Predictions of a model fitted to DFT

ML-r2SCAN with HSE06 band edges run on SrCaSn in Pnma, La on Ca's site, in the growth that favours it most (remark: further charges may be stable) finished: formation energy with Fermi level in mid gap = 0.0 eV
ML-r2SCAN on a learned potential's paths run on α-BeSO₄, oxygen vacancy migration, ion charge: -2, path: the easiest finished: migration barrier = 0.9 eV
ML-HSE06 run on intermetallic CaMg₂Bi₂ in #164, iron-for-magnesium substitution (remark: further charges may be stable) finished: transition level above valence band (0/-1) = 0.7 eV
ML-PBEsol run on La₁₅Si₅Pd₄Rh₆ in #2 finished: phonon-limited resistivity at 300 K = 243 μΩ cm
ML-r2SCAN run on MgTi3Be3Nb9N4 in Cm (remark: without LO-TO splitting) finished: top optical phonon = 699 cm-1
ML-r2SCAN run on intermetallic HfRuRh₂In₂ in #156 finished: bulk modulus = 182 GPa
ML-r2SCAN+rVV10 run on Rb₃HBrI in #11 finished: predicted band gap = 3.6 eV
ML-r2SCAN run on BAu7SClF7 in R3m finished: shear modulus = 7 GPa
ML-r2SCAN run on intermetallic ScPtIn in #189 finished: phonon-limited resistivity at 300 K = 55 μΩ cm
ML-r2SCAN+rVV10 run on AlSiCP in #31 finished: bulk modulus = 149 GPa
an ML model of an optimally tuned hybrid with spin-orbit coupling run on Y7ZrNb8O32 in P1 finished: predicted band gap = 1.9 eV
ML-HSE06 run on ScCuOS in #14 finished: energy of formation = -2.1 eV/atom
ML-r2SCAN+rVV10 run on intermetallic Ba₂GaSn₆ in #167 finished: energy of formation = -0.4 eV/atom
ML-r2SCAN run on intermetallic Ta₃Zn₇ in #65 finished: shear modulus = 69 GPa
ML-r2SCAN+rVV10 with HSE06 band edges run on monolayer GaTe on VSe2 (remark: this method failed a lab check) finished: electron barrier = 1.4 eV
ML-r2SCAN run on intermetallic Hf₃Mn₂SnAl₈ in #10 finished: phonon-limited resistivity at 300 K = 50 μΩ cm
ML-r2SCAN run on MnAl₂Fe₈Co₂Ir₂ in #63 finished: predicted band gap = 0.0 eV
ML-r2SCAN run on silicon phosphorus oxynitride glass (P/(Si+P) = 0.36, N/(N+O) = 0.54) (remark: a learned potential made the glass) finished: static dielectric constant = 6.5
ML-r2SCAN run on intermetallic MnVTi₂ in #166, (01-12) slab finished: work function = 3.6 eV
an ML model of a dielectric-dependent hybrid + SOC run on Sr₀.₅Ca₀.₅Hf₀.₅Sn₀.₅O₃/NaNbO₃ heterojunction, strained to SrSnO₃ (001) (remark: this method failed a lab check) finished: hole barrier from the first layer into the second = -0.8 eV
ML-r2SCAN+rVV10 run on Cr₄N₃ (chromium nitride) in #15 finished: bulk modulus = 180 GPa
ML-r2SCAN with HSE06 band edges run on TiO2 in Pbca, Nb on Ti's site (remark: further charges may be stable) finished: transition level above valence band (+1/0) = 3.7 eV
ML-r2SCAN run on Hg₂SiO₄ in #62, (100) slab finished: ionization energy = 6.6 eV
ML-r2SCAN+rVV10 run on film of Cu₃Au(111) on CrB-structured NbB(010) (remark: this method failed a lab check) finished: work of separation = 3.6 J/m²